| Compound | Method | Remark | n-SBH [eV] |
|---|---|---|---|
| Nb$_3$Sn contact on GaN (000$\bar{1}$) | ML-r2SCAN with HSE06 band edges | this method failed a lab check | 0.79 |
| AuAl$_2$ contact on 3C-SiC (001) | ML-r2SCAN with HSE06 band edges | this method failed a lab check | 0.57 |
| TaV$_2$ contact on 6H-SiC (000$\bar{1}$) | ML-r2SCAN with HSE06 band edges | this method failed a lab check | 1.12 |
| VNi$_2$Ga contact on In$_2$AsP (001) | ML-r2SCAN with HSE06 band edges | this method failed a lab check | -0.13 |
| TaCr$_2$ contact on Si (110), with N segregation | ML-r2SCAN with HSE06 band edges | this method failed a lab check | 0.48 |
| VRh$_3$ contact on 3C-SiC (001) | ML-r2SCAN with HSE06 band edges | this method failed a lab check | 0.75 |
| Zr$_3$Ir contact on Si (001) | ML-r2SCAN with HSE06 band edges | this method failed a lab check | 0.23 |
| silicon(111) covered by erbium dihydride, with Al segregated at the interface | ML-r2SCAN with HSE06 band edges | this method failed a lab check; 4f levels left out | 0.36 |
| Mg$_2$Y contact on 4H-SiC (000$\bar{1}$) | ML-r2SCAN with HSE06 band edges | this method failed a lab check | 1.68 |
| Ta$_3$Au contact on AlGaN$_2$ (000$\bar{1}$) | ML-r2SCAN with HSE06 band edges | this method failed a lab check | 1.79 |
| Gd3Si5 on InAs(001) | ML-r2SCAN with HSE06 band edges | this method failed a lab check; 4f levels left out | -0.59 |
| Ca$_5$Si$_3$ contact on AlN (0001) | ML-r2SCAN with HSE06 band edges | this method failed a lab check | 2.05 |
| PdCu on Si(110) | ML-r2SCAN with HSE06 band edges | this method failed a lab check | 0.58 |
| NbRh3 on InP(001) | ML-r2SCAN with HSE06 band edges | this method failed a lab check | 0.43 |
| Nb$_2$AlC contact on GaP (001) | ML-r2SCAN with HSE06 band edges | this method failed a lab check | 0.96 |
| Pt$_7$Cu contact on 4H-SiC (0001) | ML-r2SCAN with HSE06 band edges | this method failed a lab check | 1.97 |